These calculated values have been blurred a little, so none is exact

{"formula": "β-Ga2O3", "case": "Ti on Ga's site next to a vacancy of O", "xc": "approximate HSE06", "pair binding energy (Ti_Ga(+1) + v_O(0) → Ti_Ga–v_O(+1)) [eV]": -0.07}
{"formula": "monoclinic HfO2", "sg": "P21/c", "case": "N_i-N_i pair", "xc": "approximate HSE06", "remark": "N_i can rearrange into a lower defect", "binding energy (positive if they attract) (N_i(-1) + N_i(-1) → N_i–N_i(-2)) [eV]": 1.32}
{"formula": "diamond", "case": "Sn on C's site next to a vacancy of C", "xc": "approximate HSE06", "ε(0/-1) referenced to the valence band edge [eV]": 2.28}
{"formula": "HfZrO4", "sg": "Pc", "case": "nearest-neighbor pair of a Sr_Hf substitution and La at a Hf site, an ordered alloy", "xc": "approximate HSE06", "binding energy (positive if they attract) (La_Hf(-1) + Sr_Hf(-2) → La_Hf–Sr_Hf(-3)) [eV]": -0.44}